Surrogate-model predictions

Formula  Case  Method  Remark  Result
monoclinic HfO2  interstitial vanadium atom next to Ti at the Hf position  surrogate HSE06  shallow levels aren't counted  trap level Et − Ev (3+/2+) 2.5 eV
hexagonal GaN  nearest-neighbour configuration of a single Na interstitial and Re at a site normally held by Ga  ML-estimated HSE06  -  pair binding energy (Re_Ga(+2) + Na_i(+1) → Re_Ga–Na_i(+3)) -0.86 eV